Within ML-r²SCAN+rVV10, Zn(NH2)F in P2_12_12_1 is found to have a F_vib(200 K) of 157.4 meV atom⁻¹. Within ML-r²SCAN+rVV10 with HSE06 band edges, Im-3m niobium (111) on R-3c indium fluoride (01-12), fit 2 (remark: this method failed a lab check) is found to have a p-type Schottky barrier height of 6.16 eV. Within ML-DFT-r2SCAN, Li2(NO3)Cl in Pnma is found to have a splitting of the top two valence bands of 0.001 eV. I4/mmm VNi3(001) on P63/mmc La(0001) was studied in ML-r²SCAN+rVV10, where its contact potential difference V_CPD equals 1.42 eV. Within ML-DFT-r2SCAN, La3Co2Rh2 in Pmmm is found to have a largest local spin moment inside an integration sphere of 1.65 μ_B. KSr2MnF6 in Fm-3m was studied in ML-r²SCAN + SOC, where its r2SCAN+SOC band gap equals 1.86 eV. Mg3Sc10MnC13 in Cmmm was studied in ML-DFT-r2SCAN, where its slope of ln(magnetic moment) vs. ln(volume) equals 1.24. Er(ONa)2Cl in P2_1/m was studied in ML-r²SCAN+rVV10, where its ZPVE equals 46.2 meV atom⁻¹. Within ML-DFT-r2SCAN, BaSr7Cu2Ag2O12 in P-1 is found to have a highest polar longitudinal optical phonon frequency of 633 cm^-1. Within ML-DFT-r2SCAN, InPt11Ga in C2/m is found to have an imaginary part of the interband dielectric function at 1 eV of 56.1. Nb2IrSi2 in C2/m was studied in ML-DFT-r2SCAN, where its C11 equals 359 GPa. Within ML-r²SCAN+rVV10 shifted to the HSE06 gap, Mo3RuI3Cl9 in P-6m2 is found to have a Δn at 589 nm of 0.34. Within ML-r²SCAN+U shifted to the HSE06 gap, MnP4S12 in P1 is found to have an α_direct at λ = 589 nm of 18.9 per μm. A neutral Ni vacancy in BaNi2S4 in P21/m (Ni-rich) was studied in ML-DFT-r2SCAN, where its change in net magnetic moment equals 0.18 μ_B. Within ML-DFT-r2SCAN, HfMoGa in Amm2 is found to have a ħω_p (max) of 2.70 eV. C14H12CuN4O4 in P2_1/c was studied in ML-r²SCAN+rVV10, where its predicted smallest direct gap equals 1.95 eV. Hf3AuCu2Al3 in P-62m was studied in ML-DFT-r2SCAN, where its C11 equals 239 GPa. Within ML-DFT-r2SCAN, a neutral O vacancy in Ba2Ru3O8 in P21/c (O-rich) is found to have a change in net magnetic moment of 0.03 μ_B. Within ML-DFT-r2SCAN, PrNi2Ge2 in I4/mmm is found to have a C12 of 60 GPa. melt-quenched amorphous Y–Hf–Ba–O (16.3 at.% Y, 14 at.% Hf, 8.6 at.% Ba and 61.1 at.% O) was studied in ML-r²SCAN+rVV10 (remark: a learned potential made the glass), where its average cation coordination equals 6.26. ZnNiRuO4 in Imma was studied in ML-r²SCAN+U, where its predicted rate of change of the minimum vertical gap with the natural logarithm of volume equals 1.12 eV. HfMnRh6 in P4/mmm was studied in ML-DFT-r2SCAN, where its C33 equals 326 GPa. LaCl3 in P31c was studied in ML-r²SCAN + SOC, where its conduction-band spin-splitting constant α equals 0.0705 eV Å. Within ML-DFT-r2SCAN, Na2LiAlH6 in P4/nmm is found to have a D_calc of 1.47 g/cm³.